Machine-learning estimates for materials that may not exist (not calculations):

Calculations on SrZnSn2O6 in P42/nmc with ML-r2SCAN+rVV10 and HSE06 yield a high-frequency relative permittivity of 3.87.
Calculations on La2AlCu13Ni2Pd12 in #6 with ML-r²SCAN yield a B0 of 149 GPa.
Calculations on Sr2BaO3 in #70 with ML-r2SCAN+rVV10 yield a B0 of 89 GPa.
With ML-r²SCAN, we obtain for CdIn4NiO8 in #7 a high-frequency relative permittivity of 4.73.
Calculations on a Sr0.5Pb0.5TiO3/SrTiO3 heterostructure (substrate: Ba0.5Sr0.5TiO3(001)) with an ML model of a dielectric-dependent hybrid + SOC (remark: this method failed a lab check) yield a valence band discontinuity ΔEv (positive if higher in Sr0.5Pb0.5TiO3) of 0.75 eV.
Calculations on a Si0.28125Ge0.71875/Si0.5625Ge0.4375 heterostructure (substrate: Si0.5Ge0.5(001)) with ML-HSE06 + SOC (remark: this method failed a lab check) yield a valence band discontinuity ΔEv (positive if higher in Si0.28125Ge0.71875) of 0.27 eV.
Calculations on Hf11H9SN4 in #89 with ML-r²SCAN yield a formation energy per atom of -1.01 eV per atom.
Calculations on amorphous Zr78Ga16Fe6 (at.%) with ML-r²SCAN (remark: a learned potential made the glass) yield a ρ of 6.65 g cm⁻³.
Calculations on a film of crystalline TaAlN2 on a-HfO2, with 7 O/nm² at the interface with ML-r²SCAN (remark: a learned potential made the glass; this method failed a lab check) yield an eWF of 4.38 eV.
Calculations on amorphous (HfO2)0.532(La2O3)0.156(ZrO2)0.197(SiO2)0.116 with ML-r2SCAN+rVV10 (remark: a learned potential made the glass) yield a per-atom formation energy of -3.68 eV per atom.
With ML-r²SCAN, we obtain for the (111) surface of CrFeRuSi in F-43m a γ_surf of 2.76 J m-2.
Calculations on BaZrS3 in Pnma with an ML model of an optimally tuned hybrid with spin-orbit coupling yield a predicted band gap of 1.90 eV.
With ML-HSEsol, we obtain for Cu2ZnO2 in #92 a formation energy per atom of -0.88 eV per atom.
Calculations on a MgTe/Hg0.625Mg0.375Te heterostructure (substrate: MgTe(001)) with ML-HSE06 + SOC (remark: this method failed a lab check) yield a conduction band discontinuity ΔEc (positive if higher in Hg0.625Mg0.375Te) of -1.44 eV.
With ML-r2SCAN+rVV10 with HSE06 band edges, we obtain for hexagonal GaN(11-20) with a Ti2AlN(0001) overlayer (remark: this method failed a lab check) a Schottky barrier height for electrons of 0.61 eV.
Calculations on an amorphous SiO2/HfO2 gate stack with 75% Mo–25% Pm oxide dipole layer with ML-r²SCAN (remark: a learned potential made the glass; this method failed a lab check; the HfO2 is largely crystalline) yield a shift in threshold voltage of -0.324 V.
Calculations on the (301) surface of MgAlSiAs3 in C2221 with ML-r²SCAN yield a γ_surf of 0.77 J m-2.
With ML-HSE06 + SOC, we obtain for a GaAs/In0.125Ga0.875As0.8125Sb0.1875 heterostructure (substrate: In0.4375Al0.5625As0.4375P0.5625(001)) (remark: this method failed a lab check) a valence band discontinuity ΔEv (positive if higher in GaAs) of -0.20 eV.
Calculations on Cr_Ta in Au3TaTe4 in #215 with ML-r2SCAN with HSE06 band edges (remark: further charges may be stable) yield a (0/-1) defect level above the top of the valence band of 0.54 eV.
With ML-r²SCAN, we obtain for SrAu2TaAl in I-4m2 a formation energy per atom of -0.38 eV per atom.
With ML-r²SCAN, we obtain for Sc5Si3 on ZnO(10-10) an interfacial energy of -3.68 J m-2.
With ML-r²SCAN, we obtain for Ti3Pt2In3 in #164 a plasma frequency ωp of 2.45 eV.
With ML-r²SCAN, we obtain for FeNi5Ge2 in I41/amd a predicted band gap of 0.00 eV.
With ML-r2SCAN+rVV10 and PBEsol+U, we obtain for BaSrCa2Te4 in P2/m a static relative permittivity of 11.8.
Calculations on PdGa2O4 in #130 with ML-r²SCAN yield a predicted band gap of 1.10 eV.
With ML-r2SCAN+rVV10, we obtain for Ba2As in R3m a formation energy per atom of -1.04 eV per atom.
With ML-r2SCAN+rVV10, we obtain for amorphous (SiO2)0.719(MgO)0.167(Al2O3)0.042(SrO)0.073 (remark: a learned potential made the glass) a modulus of elasticity of 74 GPa.
With ML-HSE, we obtain for Sc3IrO7 in P1 a high-frequency relative permittivity of 5.76.
With ML-r²SCAN, we obtain for a (010)-oriented FeAsO4 surface in #65 a γ_surf of 0.45 J m-2.
Calculations on amorphous (Y2O3)0.345(Al2O3)0.19(Sc2O3)0.19(SiO2)0.276 with ML-r²SCAN (remark: a learned potential made the glass) yield a ΔE_form of -3.47 eV per atom.
With ML-r2SCAN with HSE06 band edges, we obtain for Nd on Zn's site in Zn3GaAlSe6 in R3 (in the growth that favours it most) (remark: further charges may be stable) a formation energy with the Fermi level at midgap of 1.57 eV.
Calculations on KMgH3 in #15 with ML-DD-r2SCANH with spin-orbit coupling yield a predicted band gap of 5.80 eV.